| Formula | Space group | Functional | Remark | Result |
|---|---|---|---|---|
| amorphous Co56Ti44 oxynitride with 18% N | - | ML-r2SCAN with HSE06's shift | a learned potential made the glass; this method failed a lab check | estimated band gap energy by the Tauc method 3.4 eV |
| zirconium aluminum carbide Zr2AlC2 | Cmcm, no. 63 | ML-r2SCAN | - | heat of formation -0.7 eV atom⁻¹ |